# Surrogate-model predictions

Q: What does ML-r2SCAN+rVV10 with HSE06 band edges give for the single-layer SnSe2/CoSi2(111) interface (remark: this method failed a lab check)?
A: The n-type SBH is 0.0 eV.

Q: What does ML-r2SCAN+rVV10 with HSE06 band edges give for the single-layer BiOI/In(001) interface (remark: this method failed a lab check)?
A: The n-type SBH is -0.4 eV.

Task: estimate the ML-r2SCAN+rVV10 with HSE06 band edges result for the single-layer GaTe/Pb(110) interface (remark: this method failed a lab check).
Answer: n-type SBH 0.4 eV

Q: What does ML-r2SCAN+rVV10 with HSE06 band edges give for the single-layer BiOI/Sn(100) interface (remark: this method failed a lab check)?
A: The n-type SBH is -0.3 eV.

Q: What does ML-r2SCAN+rVV10 with HSE06 band edges give for the single-layer SnS/ZrC(100) interface (remark: this method failed a lab check)?
A: The n-type SBH is 1.2 eV.

Task: estimate the ML-r2SCAN+rVV10 with HSE06 band edges result for the single-layer WSi2N4/Sb(01-12) interface (remark: this method failed a lab check).
Answer: n-type SBH 1.1 eV

Q: What does ML-r2SCAN+rVV10 with HSE06 band edges give for the single-layer PtSe2/AuAl2(111) interface (remark: this method failed a lab check)?
A: The n-type SBH is 0.9 eV.

Q: What does ML-r2SCAN+rVV10 with HSE06 band edges give for the single-layer ZrS3/Sc(0001) interface (remark: this method failed a lab check)?
A: The n-type SBH is -0.1 eV.

Q: What does ML-r2SCAN+rVV10 with HSE06 band edges give for the single-layer α-In2Se3 (octahedral In down)/Ir(110) interface (remark: this method failed a lab check)?
A: The n-type SBH is -0.3 eV.

Task: estimate the ML-r2SCAN+rVV10 with HSE06 band edges result for the single-layer MoS2/TaC(100) interface (remark: this method failed a lab check).
Answer: n-type SBH 0.2 eV

Q: What does ML-r2SCAN+rVV10 with HSE06 band edges give for the single-layer Bi2Se3/Ru(0001) interface (remark: this method failed a lab check)?
A: The n-type SBH is -0.8 eV.

Q: What does ML-r2SCAN+rVV10 with HSE06 band edges give for the single-layer PbI2/Zn(0001) interface (remark: this method failed a lab check)?
A: The n-type SBH is 0.0 eV.

Q: What does ML-r2SCAN+rVV10 with HSE06 band edges give for the single-layer ZrS3/VTe2 interface (remark: this method failed a lab check)?
A: The n-type SBH is 0.3 eV.

Task: estimate the ML-r2SCAN+rVV10 with HSE06 band edges result for the single-layer h-BN/V(110) interface (remark: this method failed a lab check).
Answer: n-type SBH 1.9 eV

Task: estimate the ML-r2SCAN+rVV10 with HSE06 band edges result for the single-layer Bi2Se3/NiTe2 interface (remark: this method failed a lab check).
Answer: n-type SBH -0.6 eV

Q: What does ML-r2SCAN+rVV10 with HSE06 band edges give for the single-layer ZrSe2/Tl(0001) interface (remark: this method failed a lab check)?
A: The n-type SBH is 0.2 eV.

Q: What does ML-r2SCAN+rVV10 with HSE06 band edges give for the single-layer Bi2Se3/Os(0001) interface (remark: this method failed a lab check)?
A: The n-type SBH is -0.7 eV.

Task: estimate the ML-r2SCAN+rVV10 with HSE06 band edges result for the single-layer WSi2N4/TiC(100) interface (remark: this method failed a lab check).
Answer: n-type SBH 1.4 eV

Q: What does ML-r2SCAN+rVV10 with HSE06 band edges give for monolayer HfSe2 on CoSi2(111) (remark: this method failed a lab check)?
A: The n-type SBH is 0.3 eV.

Q: What does ML-r2SCAN+rVV10 with HSE06 band edges give for the single-layer α-In2Se3 (tetrahedral In down)/Bi(01-12) interface (remark: this method failed a lab check)?
A: The n-type SBH is 0.3 eV.

Q: What does ML-r2SCAN+rVV10 with HSE06 band edges give for the single-layer α-In2Se3 (tetrahedral In down)/Au(100) interface (remark: this method failed a lab check)?
A: The n-type SBH is 0.4 eV.

Q: What does ML-r2SCAN+rVV10 with HSE06 band edges give for the single-layer α-In2Se3 (tetrahedral In down)/NiSi2(110) interface (remark: this method failed a lab check)?
A: The n-type SBH is 0.6 eV.

Q: What does ML-r2SCAN+rVV10 with HSE06 band edges give for the single-layer h-BN/Nb(100) interface (remark: this method failed a lab check)?
A: The n-type SBH is 1.6 eV.

Q: What does ML-r2SCAN+rVV10 with HSE06 band edges give for the single-layer SnO/Ti3C2Cl2 interface (remark: this method failed a lab check)?
A: The n-type SBH is 2.5 eV.